fwiw the ML-estimated lattice constant a of rhombohedral ErFeMnSrO6 (R-3c) is 7.63 Å
fwiw the ML-estimated lattice constant a of GaFeAu (P4/nmm) is 4.298 Å
fwiw the ML-estimated lattice constant a of cubic SnNiCu4 (F-43m) is 6.79 Å
fwiw the ML-estimated lattice constant a of tetragonal Mo4YK5O16 (I4_1/a) is 9.57 Å